Estimated by a model fitted to DFT

When a vacancy of Al next to interstitial N in wurtzite AlN (P63mc) is calculated with ML-estimated HSE06 (remark: shallow levels aren't counted), the E(0/-1) − E_VBM is 2.89 eV. When Bi interstitial in the +1 charge state in Si2N2O (orthorhombic) is calculated with ML-estimated r2SCAN, the migration enthalpy is 0.93 eV. We ran ML-estimated HSE06 on B on Zr's site next to interstitial O in HfZrO4 (Pc) (an ordered alloy) and found that its binding energy associated with B_Zr(0) + O_i(+2) → B_Zr–O_i(+2) is 1.61 eV. When the first-neighbour pair formed by one Ti atom in place of a host Zr atom and one K atom in an interstitial position in monoclinic ZrO2 is calculated with estimated HSE06, the neutral complex dissociation energy is 2.15 eV.